Surrogate-model predictions for materials that may not exist (not calculations):

According to ML-HSE06 + SOC, the Ge/Cd0.125Mg0.875S0.9375Se0.0625 interface on InP(001) (remark: this method failed a lab check) has a conduction band offset of the second layer with respect to the first layer of 0.69 eV.